Estimated by a model fitted to DFT

surrogate HSE gives Sc on Ga's site next to W on Ga's site in wurtzite GaN in P63mc a pairing energy for neutral defects (positive if bound) of 0.19 eV.
surrogate HSE gives the Sr–N complex (Sr_Zr–N_i) in m-zirconia a pairing energy for Sr_Zr¹⁻ + N_i²⁺ ⇌ (Sr_Zr-N_i)¹⁺ (positive if bound) of 1.79 eV.
surrogate HSE gives the Ba–F complex (BaC–FSi) in 4H-silicon carbide a pairing energy for Ba_C¹⁺ + F_Si¹⁺ ⇌ (Ba_C-F_Si)²⁺ (positive if bound) of 3.78 eV.
ML-r²SCAN predicts that diffusion of interstitial Se in rock-salt magnesium oxide in No. 225 (+2 charge state) has a migration barrier of 1.41 eV.
ML-HSE gives the As–Be complex (As_N–Be_i) in β-silicon nitride a pairing energy for As_N⁰ + Be_i²⁻ ⇌ (As_N-Be_i)²⁻ (positive if bound) of 1.27 eV.
ML-predicted HSE predicts that diffusion of interstitial N in rutile germanium dioxide in No. 136 (+2 charge state) has a migration barrier of 1.36 eV.
ML-HSE gives the Be–C complex (BeHf–CO) in monoclinic hafnium oxide (remark: shallow levels aren't counted) a (4-/0) charge transition level above the VBM of 4 eV.
estimated r²SCAN gives Sb migration by the interstitial mechanism in Al2O3 in R-3c (corundum, charge +3) a migration barrier of 3 eV.
estimated HSE gives migration of the Se_F–Va_F pair in orthorhombic yttrium fluoride in No. 62 (+2 charge state) a migration barrier of 1.48 eV.
surrogate HSE gives O on F's site next to interstitial Be in CaF2 in Fm-3m a pairing energy for O_F⁰ + Be_i²⁺ ⇌ (O_F-Be_i)²⁺ (positive if bound) of 0.41 eV.
ML-predicted HSE gives the I–O complex (IO–OY) in cubic yttrium oxide (remark: shallow levels aren't counted) a (4-/2-) charge transition level above the VBM of 4.85 eV.
estimated HSE gives diffusion of interstitial Zr in zinc-blende ZnTe in No. 216 (+2 charge state) a migration barrier of 1.53 eV.
ML-predicted r²SCAN predicts that migration of the Ti_Al–Va_Al pair in fcc aluminum in No. 225 has a migration barrier of 1.62 eV.
surrogate HSE predicts that the C–vacancy complex (CO–VGa) in beta-gallium oxide has a pairing energy for neutral defects (positive if bound) of 5.95 eV.
ML-HSE predicts that the N–Na complex (NSe–NaW) in 2H-tungsten diselenide has a pairing energy for neutral defects (positive if bound) of 0.89 eV.
estimated HSE gives the Zn–F complex (Zn_Zr–F_i) in HZO in No. 7 (ordered arrangement of the alloy atoms) a pairing energy for Zn_Zr¹⁻ + F_i⁰ ⇌ (Zn_Zr-F_i)¹⁻ (positive if bound) of 1.17 eV.
surrogate HSE predicts that the N–Cu complex (N_O–Cu_i) in zircon-type hafnium silicate (remark: shallow levels aren't counted) has a (1+/2+) charge transition level below the CBM of 5.74 eV.
surrogate HSE predicts that the Cu–Cr complex (Cu_Ga–Cr_i) in cubic gallium arsenide (remark: shallow levels aren't counted) has a (1-/0) charge transition level above the VBM of 0.81 eV.
ML-estimated HSE gives the Bi–Be complex (Bi_Ge–Be_i) in diamond-cubic germanium in No. 227 a pairing energy for neutral defects (positive if bound) of 0.44 eV.
ML-predicted HSE predicts that Ti on In's site next to interstitial Cl in zinc-blende InP in F-43m (remark: shallow levels aren't counted) has a (1+/2+) charge transition level above the VBM of 0.54 eV.
ML-predicted HSE gives Sn on C's site next to interstitial Be in C in Fd-3m (remark: shallow levels aren't counted) a (0/1+) charge transition level above the VBM of 3.21 eV.
ML-r²SCAN predicts that migration of the Mg_Si–Va_Si pair in fluorite-type nickel disilicide in No. 225 has a migration barrier of 1.95 eV.
estimated r²SCAN gives diffusion of interstitial H in wurtzite zinc oxide in No. 186 (-1 charge state) a migration barrier of 1.03 eV.
ML-estimated HSE predicts that the Na–Sr complex (NaB–SrB) in boron nitride in No. 216 (remark: shallow levels aren't counted) has a (3-/2-) charge transition level above the VBM of 3.5 eV.
ML-predicted r²SCAN predicts that Sr migration by the vacancy mechanism in Ta in Im-3m (bcc, on Ta's site, paired with a vacancy of Ta) has a migration barrier of 1.32 eV.
ML-HSE predicts that the C–F complex (CO–FO) in rutile titanium dioxide in No. 136 has a pairing energy for C_O²⁻ + F_O¹⁺ ⇌ (C_O-F_O)¹⁻ (positive if bound) of 0.15 eV.
ML-estimated HSE predicts that the Si–Fe complex (Si_Be–Fe_i) in wurtzite beryllium oxide in No. 186 (remark: shallow levels aren't counted) has a (3+/4+) charge transition level above the VBM of 2.43 eV.
ML-HSE predicts that the Sb–vacancy complex (SbSi–VO) in sinoite (disilicon dinitride oxide) has a pairing energy for Sb_Si⁰ + Va_O⁰ ⇌ (Sb_Si-Va_O)⁰ (positive if bound) of 2.67 eV.
ML-HSE gives the Cu–F complex (CuIn–FO) in bixbyite indium oxide (remark: shallow levels aren't counted) a (0/1+) charge transition level above the VBM of 0.85 eV.
surrogate HSE gives As on La's site next to Cl on O's site in hexagonal La2O3 in P-3m1 (remark: shallow levels aren't counted) a (3-/1-) charge transition level above the VBM of 4.27 eV.
estimated HSE predicts that Cd on Al's site next to F on O's site in rhombohedral LaAlO3 in R-3c has a pairing energy for EF at midgap (positive if bound) of 0.46 eV.
ML-estimated HSE gives the Fe–Ga complex (FeSc–GaSc) in cubic scandium oxide in No. 206 (remark: shallow levels aren't counted) a (1-/0) charge transition level below the CBM of 2.46 eV.